Machine-learning estimates, not calculations

[ML-predicted r2SCAN+rVV10] P-4m2 AlInP2(001) [zincblende (100)] on Fd-3m Ge(100): work of separation = 1.5 J/m²
[ML-predicted r2SCAN+rVV10] tetragonal CuAlS2(110)/cubic KCl(100): work of separation = 0.4 J/m²
[ML-predicted r2SCAN+rVV10] bcc Cs(110)/hexagonal NbB2(10-11): work of separation = 0.9 J/m²
[ML-predicted r2SCAN+rVV10] tetragonal Ni2B(110)/hexagonal ScTe(10-10): work of separation = 2.2 J/m²
[ML-predicted r2SCAN+rVV10] cubic TiPtGe(100)/cubic ZnSe(110): work of separation = 1.2 J/m²
[ML-predicted r2SCAN+rVV10] orthorhombic SrHfO3(010)/cubic ZnGa2O4(100): work of separation = 2.1 J/m²
[ML-predicted r2SCAN+rVV10] P63/mmc MnTe(10-12) on Pnma PbBr2(001): work of separation = 0.4 J/m²
[ML-predicted r2SCAN+rVV10] monoclinic LaTaO4(100)/orthorhombic perovskite NaMgF3(001): work of separation = 0.9 J/m²